Estimated by a model fitted to DFT

With surrogate HSE06, we obtain for Hf incorporated on the Al sublattice complexed with Li incorporated on the Al sublattice in alpha-Al₂O₃ (remark: shallow levels aren't counted) an E(+2/+1) - E_VBM of 0.26 eV.

With ML-predicted HSE06, we obtain for Sc incorporated on the In sublattice complexed with Sc incorporated on the In sublattice in bixbyite In₂O₃ (space group Ia3̄) a binding energy of the complex (positive if bound) for Sc_In⁰ + Sc_In⁺¹ -> (Sc_In-Sc_In)⁺¹ of 0.22 eV.

Calculations on the H interstitial complexed with the Li interstitial in low quartz (SiO₂) with ML-predicted HSE06 yield a binding energy of the complex (positive if bound) for Hᵢ⁻¹ + Liᵢ⁺¹ -> (Hᵢ-Liᵢ)⁰ of 1.91 eV.

With estimated r²SCAN, we obtain for B migration by the interstitial mechanism in Si (space group Fd-3m) (diamond-cubic, charge +3) a migration barrier of 0.35 eV.

With ML-HSE06, we obtain for Ge incorporated on the Ga sublattice complexed with Te incorporated on the As sublattice in zinc-blende GaAs (space group F4̄3m) a binding energy of the complex (positive if bound) for Ge_Ga⁺¹ + Te_As⁺¹ + 2 e⁻ -> (Ge_Ga-Te_As)⁰ of -0.1 eV.

Calculations on In on C's site next to P on Si's site in 4H-SiC (space group P63mc) with estimated HSE06 yield a binding energy of the complex (positive if bound) for In_C⁰ + P_Si⁺¹ -> (In_C-P_Si)⁺¹ of 0.89 eV.

Calculations on Na incorporated on the Zr sublattice complexed with W incorporated on the Zr sublattice in monoclinic ZrO₂ (space group P2₁/c) with ML-predicted HSE06 (remark: shallow levels aren't counted) yield an E(-1/-2) - E_VBM of 3.64 eV.

With ML-predicted r²SCAN, we obtain for F migration by the vacancy mechanism in ZnS (space group F-43m) (zinc-blende, on S's site, paired with a vacancy of S, charge +3) a migration barrier of 1.61 eV.